Estimated by a model fitted to DFT

[estimated r²SCAN+rVV10] Ru (0001)/SrSnO₃ (001) (remark: this method failed a lab check: a work of adhesion's change between two substrates): W_sep = 2.18 J m-2
[estimated r²SCAN+rVV10] P-3m1 Ta2C(01-11) on C2/m NbTe2(10-1): W_sep = 1.55 J m-2
[estimated r²SCAN+rVV10] P42/mnm TiO2(101) on I-4 InPS4(100): W_sep = 0.36 J m-2
[estimated r²SCAN+rVV10] BaTiO₃ (100) [P4mm]/ZnSnP₂ (100) [I-42d]: W_sep = 0.63 J m-2
[estimated r²SCAN+rVV10] Im-3m V(110) on Im-3m Na(100): W_sep = 1.2 J m-2
[estimated r²SCAN+rVV10] CoSn₂ (110) [I4/mcm]/Ag (100) [Fm-3m]: W_sep = 1.67 J m-2
[estimated r²SCAN+rVV10] LaZn (110) [Pm-3m]/CaSc₂O₄ (100) [Pnma] (remark: this method failed a lab check: work of separation): W_sep = 1.29 J m-2
[estimated r²SCAN+rVV10] In (101) [I4/mmm]/CsICl₂ (12-32) [R-3m] (remark: this method failed a lab check: work of separation): W_sep = 0.25 J m-2
[estimated r²SCAN+rVV10] Ba₂Nb₅O₉ (001) [P4/mmm]/ZrC (100) [Fm-3m]: W_sep = 1.3 J m-2
[estimated r²SCAN+rVV10] TiGe₂ (001) [Fddd]/PdCoO₂ (0001) [R-3m]: W_sep = 5.08 J m-2
[estimated r²SCAN+rVV10] SmRh (110) [Pm-3m]/Nb₂Se (001) [C2/m]: W_sep = 1.93 J m-2
[estimated r²SCAN+rVV10] TaSb₂ (001) [C2/m]/LaH₂ (111) [Fm-3m]: W_sep = 2.11 J m-2